These calculated values have been blurred a little, so none is exact.

Q: What is the approximate DFT-HSE06 E_bind (positive = bound) for neutral pair from neutral constituents for the B_Ge–C_Si center in zinc-blende Si0.5Ge0.5 (an ordered alloy) (remark: B_Ge–C_Si(-1) can rearrange into a lower defect; C_Si(0) can rearrange into a lower defect)? A: -0.8 eV.
If you need the E_bind (positive = bound) for neutral pair from neutral constituents for the Zn_Si–Cu_i center in diamond cubic Si, approximate DFT-HSE06 gives 1.53 eV.
Going by approximate DFT-HSE06, the E_bind (positive = bound) for neutral pair from neutral constituents for the C_O–Sn_Hf center in monoclinic HfO2 should be about 0.9 eV.
The short answer is that the approximate DFT-HSE06 E_bind (positive = bound) for neutral pair from neutral constituents for the Ga_Sn–N_O center in alpha-SnO (P4/nmm, No. 129) is 0.6 eV.
Evaluating the E_bind (positive = bound) for neutral pair from neutral constituents for the F_O–Mg_Hf center in baddeleyite-type HfO2 with approximate DFT-HSE06 gives about 4.34 eV.
Within the approximate DFT-HSE06 approximation, the E_bind (positive = bound) for neutral pair from neutral constituents for O on N's site next to interstitial H in Si2N2O (Cmc21) takes the value 3.83 eV.
Next is Al on Si's site next to O on C's site in 3C-SiC (F-43m) (remark: Al_Si(0) may not be converged), where approximate DFT-HSE06 puts the E_bind (positive = bound) for neutral pair from neutral constituents at 3.2 eV.
The entry for the Mg_Ti–H_i center in anatase TiO2 (I41/amd, No. 141) records the approximate DFT-HSE06 E_bind (positive = bound) for neutral pair from neutral constituents as about 3.2 eV.
Q: What is the approximate DFT-HSE06 E_bind (positive = bound) for neutral pair from neutral constituents for the H_i–H_i center in ordered Hf0.5Zr0.5O2 (Pc, No. 7, an ordered alloy)? A: 3.01 eV.
This section concerns the V_N–H_i center in wurtzite AlN, whose E_bind (positive = bound) for neutral pair from neutral constituents in approximate DFT-HSE06 is 3.1 eV.
The approximate DFT-HSE06 prediction for the E_bind (positive = bound) for neutral pair from neutral constituents of Ti on Al's site next to Zr on Al's site in wurtzite AlN (P63mc) is about 0.82 eV.
Property: E_bind (positive = bound) for neutral pair from neutral constituents; system: Sn on Ga's site next to a vacancy of Ga in zinc-blende GaAs (F-43m) (remark: Sn_Ga–v_Ga can rearrange into a lower defect; v_Ga can rearrange into a lower defect); approximate DFT-HSE06 value: 1.23 eV.
In the case of the Al_Hf–Nb_Hf center in m-HfO2, the E_bind (positive = bound) for neutral pair from neutral constituents from approximate DFT-HSE06 is about 3.51 eV.
